Rough figures, taken from calculations and perturbed at random

At the approximate hybrid DFT (HSE06) level, the complex formed by a Ba-for-Hf substitution and an In-for-Hf substitution (Ba(Hf)–In(Hf)) in m-HfO₂ (remark: the host may rearrange around Ba_Hf–In_Hf(-1); the host may rearrange around Ba_Hf(0)) shows an association energy for (Ba(Hf)-In(Hf))¹⁻ from Ba(Hf)⁰ + In(Hf)¹⁻ (energy released on pairing) of 0.78 eV.